Estimates for ideal, clean interfaces

crystal, theory, remark, ideal work of separation [J/m2]
tetragonal Nb5Te4 (110) on a cubic Pt (100) substrate, ML-estimated r²SCAN+rVV10, -, 2.55
hexagonal Mo2GaC (0001) on a tetragonal Ca2ZnN2 (110) substrate, ML-estimated r²SCAN+rVV10, this method failed a lab check: work of separation, 3.53
cubic MgAu (100) on a hexagonal YCu5 (10-10) substrate, ML-estimated r²SCAN+rVV10, -, 2.8
monoclinic CuAl (001) on a tetragonal AgLaOS (102) substrate, ML-estimated r²SCAN+rVV10, this method failed a lab check: work of separation, 1.79
rhombohedral LiPb (10-11) on a tetragonal Hf3Ge2 (110) substrate, ML-estimated r²SCAN+rVV10, -, 2.18
Pnma SrNbO3(100) on Fm-3m Al(110), ML-estimated r²SCAN+rVV10, -, 1.89
orthorhombic LaCrO3 (100) on a cubic MgAl2O4 (110) substrate, ML-estimated r²SCAN+rVV10, -, 2.94
hexagonal LaCu2 (10-10) on a hexagonal ZrB2 (0001) substrate, ML-estimated r²SCAN+rVV10, -, 4.64
tetragonal MoSi2 (001) on an orthorhombic Ta5B6 (010) substrate, ML-estimated r²SCAN+rVV10, -, 4.15
tetragonal Ti5Si4 (001) on a tetragonal TaMoN (001) substrate, ML-estimated r²SCAN+rVV10, -, 2.4
P63/mmc WB2(0001) on Pm-3m Ti3AlN(111), ML-estimated r²SCAN+rVV10, -, 6.1
Pnma BaI2(100) on Immm Na2PtO2(011), ML-estimated r²SCAN+rVV10, -, 0.35